Surrogate-model predictions

When a pair made of a substitutional C impurity at the Zn site and a substitutional Al impurity at the Zn site in zinc-blende SZn (#216) is calculated with ML-predicted HSE06 (remark: shallow levels aren't counted), the (−1/+1) charge transition level above the VBM is 2.43 eV.
We ran ML-HSE06 on a pair made of a substitutional Y impurity at the C site and a substitutional Be impurity at the Si site in 4H-CSi (#186) (remark: shallow levels aren't counted) and found that its (+2/+3) charge transition level above the VBM is 0.02 eV.
We ran ML-HSE06 on a pair made of a substitutional O atom and a substitutional B atom in diamond cubic Si (remark: shallow levels aren't counted) and found that its (−1/0) charge transition level above the VBM is 1.06 eV.
We ran estimated HSE06 on a pair made of the K interstitial and a substitutional Zn impurity at the Ga site in beta-Ga2O3 (#12) (remark: shallow levels aren't counted) and found that its (0/+1) charge transition level above the VBM is 0.58 eV.
We ran estimated HSE06 on a pair made of a substitutional P impurity at the Zn site and a substitutional Al impurity at the Zn site in B4 OZn (remark: shallow levels aren't counted) and found that its (+2/+4) charge transition level above the VBM is 1.34 eV.
We ran surrogate HSE06 on a pair made of a vacancy on the O sublattice and a substitutional Li impurity at the Hf site in monoclinic HfO2 (remark: shallow levels aren't counted) and found that its (+1/+2) charge transition level above the VBM is 0.62 eV.
When Nb on Al's site next to a vacancy of O in alpha-Al2O3 (R-3c) is calculated with ML-predicted HSE06 (remark: shallow levels aren't counted), the (−1/0) charge transition level above the VBM is 6.44 eV.
We ran surrogate HSE06 on a pair made of a substitutional Si impurity at the N site and a substitutional Ge impurity at the Ga site in wurtzite GaN (#186) (remark: shallow levels aren't counted) and found that its (0/+1) charge transition level above the VBM is 0.9 eV.
We ran ML-predicted HSE06 on a pair made of the vanadium interstitial and a substitutional Ge impurity at the Si site in β-N4Si3 (#176) (remark: shallow levels aren't counted) and found that its (−2/−1) charge transition level above the VBM is 5.15 eV.
We ran ML-estimated HSE06 on interstitial Co next to interstitial H in C (Fd-3m) (remark: shallow levels aren't counted) and found that its (0/+1) charge transition level above the VBM is 1.98 eV.
We ran surrogate HSE06 on a pair made of a substitutional B impurity at the Be site and a substitutional B impurity at the Be site in wurtzite BeO (remark: shallow levels aren't counted) and found that its (0/+2) charge transition level above the VBM is 6.13 eV.
When interstitial C next to interstitial O in zinc-blende InP (F-43m) is calculated with surrogate HSE06 (remark: shallow levels aren't counted), the (+1/+2) charge transition level above the VBM is 0.66 eV.